Surrogate-model predictions

According to surrogate r2SCAN+rVV10, Ca₂SiO₄(100) on a Ba₃MgNb₂O₉(112̄0) substrate has a work of separation of 1.19 J m⁻².
According to surrogate r2SCAN+rVV10, Fd-3m Ge(110) on Fm-3m Mg2Sn(110) has a work of separation of 1.38 J m⁻².
At the surrogate r2SCAN+rVV10 level, Cmcm BaPd(010) on R-3m B6As(10-11) (remark: this method failed a lab check: work of separation) shows a work of separation of 1.67 J m⁻².
At the surrogate r2SCAN+rVV10 level, P2/c GdTaO4(010) on P-3m1 Sm2O2S(0001) shows a work of separation of 1.25 J m⁻².
At the surrogate r2SCAN+rVV10 level, Cu₃Al(001) on a TiSb₂(101) substrate shows a work of separation of 1.96 J m⁻².
At the surrogate r2SCAN+rVV10 level, Ta(111) on a CaO(100) substrate (remark: this method failed a lab check: work of separation) shows a work of separation of 1.47 J m⁻².
According to surrogate r2SCAN+rVV10, TiN(100) on a ScN(100) substrate (remark: this method failed a lab check: work of separation) has a work of separation of 0.9 J m⁻².
At the surrogate r2SCAN+rVV10 level, NbIr(101) on a Mo₅Si₃(110) substrate shows a work of separation of 4.54 J m⁻².
At the surrogate r2SCAN+rVV10 level, YCu₅(0001) on a Ti₂C(100) substrate shows a work of separation of 2.89 J m⁻².
At the surrogate r2SCAN+rVV10 level, NiB(111) on a ThTe(110) substrate shows a work of separation of 2.47 J m⁻².
According to surrogate r2SCAN+rVV10, Li(110) on Ti-ended Ti2SC(0001) (211 MAX structure) (remark: this method has passed no lab check, and failed one on pairs that react) has a work of separation of 2.15 J m⁻².
At the surrogate r2SCAN+rVV10 level, Nb₃Pt(111) on a Sb₂Te(0001) substrate shows a work of separation of 2.72 J m⁻².
At the surrogate r2SCAN+rVV10 level, Im-3m Cr(110) on Fm-3m ScB12(110) shows a work of separation of 5.32 J m⁻².
At the surrogate r2SCAN+rVV10 level, Pt₂Si(112) on a TiAl(110) substrate shows a work of separation of 3.6 J m⁻².
At the surrogate r2SCAN+rVV10 level, SrTl(110) on an AlGa₃N₄(010) [wurtzite (11-20)] substrate (remark: this method failed a lab check: work of separation) shows a work of separation of 1.29 J m⁻².
At the surrogate r2SCAN+rVV10 level, TiO₂(101) (P4₂/mnm) on a hexagonal MoS₂(0001) substrate shows a work of separation of 0.37 J m⁻².